Ni2Ge/α-Ga2O3(11-20) stack / ML-r²SCAN with HSE06 band edges (remark: this method failed a lab check) / electron barrier 0.91 eV
Ga7InP8 (F-43m, no. 216), point defect v_P / ML-DD-RSH-CAM (remark: further charges may be stable) / transition level above valence band (+1/0) 1.26 eV
C18H14OS2 (P-1, no. 2), (1-10) facet, from the bulk band edges / ML-hybrid DFT (HSE06) / ionization potential 5.34 eV
Cs3BiF7 (Cm) / ML-DFT (r2SCAN) / formation energy -2.69 eV/atom